# ML estimates

Crystal  Space group  Functional  Predicted Eg [eV]
Ca6Mg3PtN9  P-42m  ML-r²SCAN  0.00
orthorhombic LuCuB₅O₁₀  Ibam  ML-r²SCAN  1.71
tetragonal CaHgZn₂S₄  I4̄2m  ML-r²SCAN  1.96
trigonal Ni₄Al₇Se₂  P3̄m1  ML-r²SCAN  0.00
tetragonal Y₂Nb₂Ge₂N  I4/mmm  ML-r²SCAN  0.00
orthorhombic Ca₈GaBi₂RuRh  Fmm2  ML-r2SCAN+rVV10  0.00
Ca6GaPt2  P-62m  ML-r2SCAN+rVV10  0.00
Ti4Ru3Al  Pmmm  ML-r²SCAN  0.00